# Values estimated by a neural network for real and hypothetical materials (not simulated directly)

ML-r2SCAN+U predicts that Zn2FePO6 (R3) has a shear modulus of 64 GPa.

ML-r2SCAN gives monoclinic bismuth zirconium tantalum oxide (Bi₃ZrTaO₉) (P2₁) a shear modulus of 53 GPa.